Estimates, from a fitted model

For each compound: ML-estimated band gap [electron volts]; ML-estimated ε_0; ML-estimated thermal conductivity [W/(m K)]; ML-estimated Debye temperature [kelvin]; ML-estimated bulk modulus B [GPa]
K2SbI5O15 3.70 10.6 0.97 220 26.4
LaMg2H7Pd0.99Li0.01 1.04 16.7 3.87 420 60
copper silver sulfide Cu1.656Ag0.144S 1.83 13.4 0.76 260 80
Li3Br0.94Cl0.06O 5.95 10.7 2.32 470 50.0
La3Se2NO11 4.28 11.8 1.75 320 81